1. a-Ga18Si13Se27S42: ML-r²SCAN with HSE06's shift (remark: a learned potential made the glass; this method failed a lab check) predicted Eg (Tauc) 2.2 eV
2. amorphous Ba22Si32Te46: ML-r²SCAN with HSE06's shift (remark: a learned potential made the glass; this method failed a lab check) predicted Eg (Tauc) 1.6 eV
3. amorphous 92.5SiO2·4.3Y2O3·3.2Al2O3: ML-r²SCAN with HSE06's shift (remark: a learned potential made the glass; this method failed a lab check) predicted Eg (Tauc) 6.8 eV
4. amorphous Hf68Al32 oxynitride with 35% N: ML-r²SCAN with HSE06's shift (remark: a learned potential made the glass; this method failed a lab check) predicted Eg (Tauc) 3.7 eV
5. amorphous Nb91Y9 oxide: ML-r²SCAN with HSE06's shift (remark: a learned potential made the glass; this method failed a lab check) predicted Eg (Tauc) 4.2 eV
6. a-Ge35Sb28Se37: ML-r²SCAN with HSE06's shift (remark: a learned potential made the glass; this method failed a lab check) predicted Eg (Tauc) 0.6 eV
7. amorphous 69SiO2·31GeO2: ML-r²SCAN with HSE06's shift (remark: a learned potential made the glass; this method failed a lab check) predicted Eg (Tauc) 5.9 eV
8. amorphous 34.2Al2O3·65.8SiO2: ML-r²SCAN with HSE06's shift (remark: a learned potential made the glass; this method failed a lab check) predicted Eg (Tauc) 6.3 eV
9. a-Al0.47Si0.46Ti0.07O0.706N0.706: ML-r²SCAN with HSE06's shift (remark: a learned potential made the glass; this method failed a lab check) predicted Eg (Tauc) 3.7 eV
10. amorphous 59HfO2·34SrO·7ZrO2: ML-r²SCAN with HSE06's shift (remark: a learned potential made the glass; this method failed a lab check) predicted Eg (Tauc) 5.5 eV
11. a-Sb48Te28Se24: ML-r²SCAN with HSE06's shift (remark: a learned potential made the glass; this method failed a lab check) predicted Eg (Tauc) 0.7 eV
12. a-Si17Sb6Se77: ML-r²SCAN with HSE06's shift (remark: a learned potential made the glass; this method failed a lab check) predicted Eg (Tauc) 1.7 eV